formula	symmetry	system	functional	remark	result
CuNbO3	C2/m	W on Nb's site, in the growth that favours it most	ML-r2SCAN with HSE06 band edges	further charges may be stable	formation energy (EF = Eg/2) 0.22 eV
Mg3BeTe4	I-42m	Te vacancy, in the growth that favours it most	ML-r2SCAN+rVV10 with HSE06 band edges	further charges may be stable	formation energy (EF = Eg/2) 2.75 eV
InSe	P63/mmc	I on Se's site, in the growth that favours it most	ML-r2SCAN+rVV10 with HSE06 band edges	further charges may be stable	formation energy (EF = Eg/2) 0.65 eV
nickel dioxide (NiO2)	P-3m1	iron on the nickel site	an ML model of the study of a defect (r2SCAN+rVV10, against HSE06's band edges)	further charges may be stable	ΔEf of the defect at midgap under optimal growth conditions for its formation 0.58 eV
Rb3 S32 Ta3 W13	P-6m2	sulfur vacancy defect, in the growth that favours it most	ML-r2SCAN+rVV10 with HSE06 band edges	further charges may be stable	formation energy (EF = Eg/2) 1.82 eV
La2Ti2SiO9	C2/m	N on O's site, in the growth that favours it most	ML-r2SCAN with HSE06 band edges	further charges may be stable	formation energy (EF = Eg/2) 1.98 eV
silica (SiO2)	Pm-3m	carbon on the silicon site	an ML model of the study of a defect (r2SCAN, against HSE06's band edges)	further charges may be stable	ΔEf of the defect at midgap under optimal growth conditions for its formation 2.73 eV
germanium dioxide (GeO2)	Pbcn	zirconium on the germanium site, in the growth that favours it most	ML-r2SCAN with HSE06 band edges	further charges may be stable	formation energy (EF = Eg/2) 1.53 eV
Pd3 Se8 Ta2	Pbam	chlorine at an interstitial site, in the growth that favours it most	ML-r2SCAN with HSE06 band edges	further charges may be stable	formation energy (EF = Eg/2) 1.75 eV
Cu1 K2 Nb1 Se4	Fddd	tungsten on the niobium site	an ML model of the study of a defect (r2SCAN+rVV10, against HSE06's band edges, with one trapped carrier's self-interaction removed)	further charges may be stable	ΔEf of the defect at midgap under optimal growth conditions for its formation 0.32 eV
Mg2 Si1 Te4	Pnma	fluorine on the tellurium site, in the growth that favours it most	ML-r2SCAN+rVV10 with HSE06 band edges	further charges may be stable	formation energy (EF = Eg/2) 1.80 eV
scandium niobate (ScNbO4)	P2/c	oxygen interstitial, in the growth that favours it most	ML-r2SCAN with HSE06 band edges	further charges may be stable	formation energy (EF = Eg/2) 2.48 eV